{"formula": "Sn", "sg": "I41/amd", "case": "dilute Nb solute", "xc": "ML-r2SCAN", "enthalpy of solution from the pure element [eV]": 1.6}
{"formula": "ZrTe(10-11) on LiCl(100)", "xc": "ML-r²SCAN+rVV10", "remark": "this method failed a lab check", "work of separation [J m⁻²]": 0.5}
{"formula": "intermetallic ScMg2Sn2", "sg": "Cmcm, No. 63", "case": "(001) surface plane", "xc": "ML-r2SCAN", "work function [eV]": 4.0}
{"formula": "intermetallic TaGaAl2", "sg": "I4/mmm, No. 139", "xc": "ML-r2SCAN", "elastic shear modulus [GPa]": 111}
{"formula": "Bi2OSe2", "sg": "Cmc21", "xc": "ML-r²SCAN and r²SCAN+rVV10", "static dielectric constant ε_0": 68}
{"formula": "SSe", "sg": "P1, No. 1", "xc": "ML-r2SCAN", "elastic shear modulus [GPa]": 6}
{"formula": "Ba2CI3LiN2", "sg": "Fd-3m, No. 227", "xc": "ML-r2SCAN", "remark": "without LO-TO splitting", "ω_max(Γ) [cm^-1]": 2085}
{"formula": "CaGa2F8 (calcium gallium fluoride)", "sg": "P4/mcc, No. 124", "case": "(112) surface plane", "xc": "ML-r2SCAN", "IP [eV]": 9.5}
{"formula": "MgSnS2", "sg": "R-3m", "case": "neutral S vacancy, S-rich", "xc": "ML-r²SCAN+rVV10", "defect formation energy [eV]": 2.8}
{"formula": "ZrNiBeB (zirconium nickel beryllium boride)", "sg": "Immm, No. 71", "case": "(010) surface plane", "xc": "ML-PBEsol", "work function [eV]": 4.3}
{"formula": "SrRhTeO6", "sg": "P-31c", "xc": "ML-r2SCAN", "K_0 [GPa]": 107}
{"formula": "La5InSi2", "sg": "I4/mcm", "xc": "ML-r2SCAN", "elastic shear modulus [GPa]": 24}
{"formula": "TiNb2Zn", "sg": "P4mm", "xc": "ML-r²SCAN, quasi-harmonic to first order", "r2SCAN-calculated average linear thermal expansivity at room temperature [ppm/°C]": 9}
{"formula": "W(110)/B-ended CuAl2-type Mo2B(001)", "xc": "ML-r²SCAN+rVV10", "remark": "this method failed a lab check", "work of separation [J m⁻²]": 5.6}
{"formula": "LaHfTaO6 (lanthanum hafnium tantalum oxide)", "sg": "P-31c, No. 163", "xc": "ML-r2SCAN", "K_0 [GPa]": 144}
{"formula": "La3NiInS7", "sg": "P63", "case": "(10-10) surface, from the bulk band edges", "xc": "ML-r2SCAN", "IP [eV]": 5.7}
{"formula": "Si-Sc-O glass (cation ratio Si:Sc = 64:36)", "xc": "ML-r²SCAN with HSE06's shift", "remark": "a learned potential made the glass; this method failed a lab check", "estimated Tauc-plot optical bandgap [eV]": 6.1}
{"formula": "SrAl2As2 (strontium aluminum arsenide)", "sg": "Amm2, No. 38", "case": "H_i center, in the growth regime where the defect forms most readily", "xc": "ML-r²SCAN with HSE06 band edges", "remark": "further charges may be stable", "formation energy with the Fermi level at midgap [eV]": 1.0}
{"formula": "Ca2H18Pt5Rb6", "sg": "Immm, No. 71", "xc": "ML-HSE06", "clamped-ion dielectric permittivity ε(∞)": 3.8}
{"formula": "TaFeTe2 bilayer", "xc": "ML-r²SCAN+rVV10", "remark": "this method failed a lab check", "work of separation [J m⁻²]": 0.36}
{"formula": "scandium sesquiselenide", "sg": "C2/m", "case": "Eu replacing Sc, in the growth that favours it most", "xc": "ML-r²SCAN with HSE06 band edges", "remark": "further charges may be stable", "formation energy with the Fermi level at midgap [eV]": 0.7}
{"formula": "NdNi2Si2 (neodymium nickel silicide)", "sg": "I4/mmm, No. 139", "case": "(103) surface plane", "xc": "ML-r2SCAN", "hydrogen adsorption energy calculated with the r²SCAN functional [eV]": -0.5}
{"formula": "1L-GaTe/TaN(110)", "xc": "ML-r²SCAN+rVV10", "energy per unit area to separate the interface into unrelaxed slabs [J m⁻²]": 1.6}
{"formula": "germanium-tellurium-selenium glass (31 at.% Ge, 51 at.% Te and 18 at.% Se)", "xc": "ML-r²SCAN+rVV10", "remark": "a learned potential made the glass", "E_form [eV/atom]": 0.0}